InGa<sub>3</sub>N<sub>4</sub>(010) (Cm) [wurtzite (11-20)] on top of BaAl<sub>2</sub>O<sub>4</sub>(0001) (P6<sub>3</sub>22) | ML-r2SCAN+rVV10 with HSE06 band edges | valence-band offset (InGa<sub>3</sub>N<sub>4</sub> minus BaAl<sub>2</sub>O<sub>4</sub>): 1.86 eV
Fe<sub>3</sub>Ni (#223), neutral point defect Vac<sub>Fe</sub>, Fe-rich conditions | ML-r²SCAN | defect formation enthalpy ΔH<sub>f</sub>: 1.74 eV
AuSn(10-11) (P6<sub>3</sub>/mmc)/InBr(110) (Cmcm) Schottky contact | ML-r2SCAN+rVV10 with HSE06 band edges (remark: this method failed a lab check) | n-SBH: 0.84 eV
CaTiOF<sub>4</sub> (#29) | ML-HSE06 | static dielectric constant ε<sub>0</sub>: 11.4